Surrogate-model predictions

formula  symmetry  case  theory  remark  result
ZnTe  F-43m  K on Zn's site next to interstitial H  ML-estimated DFT-HSE06  -  pair binding energy for K_{Zn}^1- + H_{i}^1- -> (K_{Zn}–H_{i})^2- (energy cost of separating the pair) -0.24 eV
α-aluminium oxide  R-3c, no. 167  Li–Mn complex (Li_{i}–Mn_{i})  ML-DFT-HSE06  shallow levels aren't counted  trap level E_t − E_v (2−/0) 7.93 eV
germanium oxide  P42/mnm, no. 136  diffusion of interstitial Nb, rutile, charge state +5  ML-estimated DFT-HSE06  -  migration barrier 1.5 eV
indium sesquioxide  Ia-3, no. 206  diffusion of interstitial Ge, bixbyite, charge state 0  ML-estimated DFT-r2SCAN  -  migration barrier 1.13 eV